Predictions of a model fitted to DFT.

ML-r2SCAN run on tetragonal Cd₃Zr₆C₂ (I4/mmm), neutral C-site vacancy, C-rich finished: formation energy E_f = 2.71 eV
ML-r2SCAN run on Ca2Cu2Sn (P3), neutral Cu vacancy, Cu-rich finished: formation energy E_f = 0.29 eV
ML-r2SCAN run on rhombohedral potassium nitrate (R3c), neutral N-site vacancy, N-rich finished: formation energy E_f = 2.53 eV
ML-r2SCAN run on rhombohedral SnPtMg₂ (R3̄), neutral Sn-site vacancy, Sn-rich finished: formation energy E_f = 1.31 eV